Rough figures, taken from calculations and perturbed at random

Al_Hf with a neighbouring V_Hf [-5] in monoclinic HfO2 was studied in approximate r2SCAN (remark: The guest and the vacancy have formal charges of one sign, so they may repel, and be kept together only by the definition), where its migration enthalpy (along [0 0 1]) equals 1.93 eV.

Within approximate HSE06, C on O's site next to Hf on Al's site in corundum (Al2O3) is found to have a transition level above valence band (+1/0) of 3.14 eV.

The nearest-neighbour configuration of a single Sc atom replacing Ga and one P atom in place of a host N atom in wurtzite GaN was studied in approximate HSE06 (remark: P_N–Sc_Ga(+6) can rearrange into a lower defect; P_N–Sc_Ga(+6) may not be converged), where its ε(+6/+1) measured down from the conduction band edge equals 3.42 eV.